Surrogate-model predictions

Crystal	Space group	System	Method	Remark	Result
m-hafnium(IV) oxide	-	Zr_Hf–Cd_Hf center	ML-HSE	shallow levels aren't counted	transition level ε(-1/0) measured from the VBM 1.1 eV
anatase titanium(IV) oxide	I41/amd	N_i–Fe_Ti center	surrogate HSE	shallow levels aren't counted	transition level ε(-3/-2) measured from the VBM 3.48 eV
HfZrO4	Pc	N on O's site next to Sc on Zr's site, an ordered alloy	ML-predicted HSE	shallow levels aren't counted	transition level ε(+2/+3) measured from the VBM 1.52 eV
wurtzite AlN	P63mc	As on N's site next to Ti on Al's site	ML-estimated HSE	shallow levels aren't counted	transition level ε(-1/0) measured from the VBM 4.76 eV